Machine-learning estimates, not calculations

formula & method & remark & work of separation [J/m^2] \\
\hline
chromium monoboride (111) grown on lithium iodide (100) & ML-r²SCAN+rVV10 & this method failed a lab check: work of separation & 0.53 \\
YRh$_{2}$(110) grown on cubic boron nitride (100) & ML-r²SCAN+rVV10 & this method failed a lab check: work of separation & 3.47 \\
hafnium carbide (100) grown on rhodium silicide (111) & ML-r²SCAN+rVV10 & - & 3.21 \\
barium nickelate (10-10) grown on magnesium cyanamide (11-20) & ML-r²SCAN+rVV10 & - & 0.5 \\
nickel(111)/sinoite-type disilicon dinitride oxide (110) interface & ML-r²SCAN+rVV10 & this method failed its lab check & 2.12 \\
nickel monoaluminide (110)/Al-terminated 211 MAX-type Ta$_{2}$AlC(0001) interface & ML-r²SCAN+rVV10 & this method has passed no lab check, and failed one on pairs that react & 3.12 \\
HoMg(100) grown on cubic boron nitride (110) & ML-r²SCAN+rVV10 & this method failed a lab check: work of separation & 2.28 \\
hafnium dihydride (101) grown on mercury polonide (110) & ML-r²SCAN+rVV10 & - & 1.68 \\
Fm-3m TiN(100) on Pm-3m VIr3(100) & ML-r²SCAN+rVV10 & - & 3.32 \\
niobium diboride (0001) grown on gallium fluoride (01-12) & ML-r²SCAN+rVV10 & this method failed a lab check: work of separation & 2.06 \\
HfW$_{2}$(100) grown on cubic zinc sulfide (100) & ML-r²SCAN+rVV10 & this method failed a lab check: work of separation & 3.63 \\
P63/mmc Ti(10-10) on P4/mbm Hf3Si2(111) & ML-r²SCAN+rVV10 & - & 4.19 \\
I4/mcm AgAuF4(112) on Pnma YCuS2(001) & ML-r²SCAN+rVV10 & - & 0.84 \\
hafnium diboride (11-20) grown on chromium monoboride (010) & ML-r²SCAN+rVV10 & - & 5.09 \\
tantalum nitride (10-10) [P-62m] grown on zinc rhodium oxide (111) & ML-r²SCAN+rVV10 & this method failed a lab check: work of separation & 4.21 \\
titanium(0001) grown on calcium metaantimonate (11-20) & ML-r²SCAN+rVV10 & this method failed a lab check: work of separation & 5.77 \\
Ta$_{4}$AlC$_{3}$(0001) grown on copper germanium telluride (101) & ML-r²SCAN+rVV10 & - & 2.67 \\
palladium monosilicide (011) grown on LaRu$_{2}$(100) & ML-r²SCAN+rVV10 & - & 3.33 \\
hafnium(0001) grown on AgCd$_{2}$GaS$_{4}$(100) & ML-r²SCAN+rVV10 & this method failed a lab check: work of separation & 2.86 \\
ZrNi$_{3}$(0001) grown on YCu$_{5}$(0001) & ML-r²SCAN+rVV10 & - & 3.67 \\
Pm-3m MgAu(110) on Ia-3 La2O3(110) & ML-r²SCAN+rVV10 & this method failed a lab check: work of separation & 0.91 \\
niobium diarsenide (10-1) grown on Co$_{2}$FeGa(111) & ML-r²SCAN+rVV10 & - & 3.06 \\
platinum(111) grown on Rb$_{2}$HgO$_{2}$(001) & ML-r²SCAN+rVV10 & this method failed a lab check: work of separation & 0.47 \\
A15 tungsten(100) grown on tantalum diantimonide (20-1) & ML-r²SCAN+rVV10 & - & 3.19 \\
niobium diboride (0001) grown on LaMg$_{3}$(110) & ML-r²SCAN+rVV10 & - & 3.36 \\
NbIr(101) grown on barium orthotitanate (001) & ML-r²SCAN+rVV10 & this method failed a lab check: work of separation & 1.3 \\
R-3m PdCoO2(0001) on P6/mmm VB2(10-12) & ML-r²SCAN+rVV10 & - & 4.91 \\
lithium iodide (100) grown on Ca$_{3}$BiN(100) & ML-r²SCAN+rVV10 & - & 0.73 \\
hexagonal yttrium disilicide (11-20) grown on PtAl(100) & ML-r²SCAN+rVV10 & - & 2.07 \\
LaPb$_{3}$(100) grown on calcium magnesium nitride (10-11) & ML-r²SCAN+rVV10 & this method failed a lab check: work of separation & 0.97 \\
gold(111) grown on ZrPtGe(101) & ML-r²SCAN+rVV10 & - & 2.59 \\
ruthenium diantimonide (010) grown on Cu$_{2}$HgSiS$_{4}$(110) & ML-r²SCAN+rVV10 & - & 0.71 \\